# Neural-network predictions for materials that may not exist (not first-principles results)

[ML-r2SCAN] WPd72Si23 [P1]: G-modulus = 44.5 GPa
[ML-r2SCAN] Sc2TcAg intermetallic [Fm-3m]: G-modulus = 42.7 GPa
[ML-r2SCAN] ErIrMg4 intermetallic [Cmcm]: G-modulus = 28.2 GPa
[ML-r2SCAN+rVV10] Sr2CaGeBr2 [C2/m]: G-modulus = 15.4 GPa
[ML-r2SCAN] Sr5AgIn4 intermetallic [P4/mmm]: G-modulus = 17.6 GPa
[ML-r2SCAN+rVV10] C10H8F3GdO [P-1]: G-modulus = 9.1 GPa
[ML-r2SCAN+U] Tl2MnTeO6 [P-31c]: G-modulus = 22.6 GPa
[ML-r2SCAN] Li4SrMg2Ti2N6 [P-1]: G-modulus = 64 GPa
[ML-r2SCAN] Hf2TaIn [Fm-3m]: G-modulus = 44.5 GPa
[ML-r2SCAN] AuMg4 intermetallic [I4/m]: G-modulus = 23.0 GPa
[ML-r2SCAN] BaRh2Zn intermetallic [R-3m]: G-modulus = 28.2 GPa
[ML-r2SCAN] HgInAlGeO6 [C2]: G-modulus = 46.0 GPa
[ML-r2SCAN+rVV10] Sr9La3Ta4Ni8 [P4/nmm]: G-modulus = 15.4 GPa
[ML-r2SCAN+rVV10] Ba6RhIr intermetallic [C2/m]: G-modulus = 7.5 GPa
[ML-r2SCAN+rVV10] ordered Na0.5Li0.5AcOTe [P4/nmm]: G-modulus = 30.8 GPa
[ML-r2SCAN] Ca2ZnSbAs [P4/mmm]: G-modulus = 28.1 GPa
[ML-r2SCAN+rVV10] Ba5Sr10Te3P6O3 [P-6m2]: G-modulus = 29.9 GPa
[ML-r2SCAN] Y9Zn6Pd2Ru [P-42m]: G-modulus = 35.1 GPa
[ML-r2SCAN+rVV10] Sr(OH)Cl·2H2O [P4/nmm]: G-modulus = 18.2 GPa
[ML-LDA] Cu4Pt2Be5 intermetallic [I4mm]: G-modulus = 84 GPa
[ML-r2SCAN] Ni3PdSn2 [P4/mmm]: G-modulus = 46.1 GPa
[ML-r2SCAN+rVV10] CdSn3Te4 (cadmium tin telluride) [Pm]: G-modulus = 15.7 GPa
[ML-r2SCAN] CaZn2(PO4)2 [R3]: G-modulus = 21.9 GPa
[ML-r2SCAN] TiO(SO4)·H2O [P-1]: G-modulus = 25.9 GPa
[ML-r2SCAN] TaZr5C6 (tantalum zirconium carbide) [I4/mcm]: G-modulus = 191 GPa
[ML-r2SCAN+rVV10] InGaSnAu [Pbcn]: G-modulus = 16.8 GPa
[ML-r2SCAN+U] ZrSiVO6 [P4_2nm]: G-modulus = 128 GPa
[ML-r2SCAN] YScCu10 intermetallic [Pmmm]: G-modulus = 47.5 GPa
[ML-r2SCAN] Co3In4 intermetallic [Ia-3d]: G-modulus = 51 GPa
[ML-r2SCAN] Sr2Mg4Mn9O24 (strontium magnesium manganese oxide) [P2_1/c]: G-modulus = 72 GPa
[ML-r2SCAN+rVV10] BaTiS (barium titanium sulfide) [P-31m]: G-modulus = 19.0 GPa
[ML-r2SCAN] La2Mg3Al3 intermetallic [P-6m2]: G-modulus = 31.9 GPa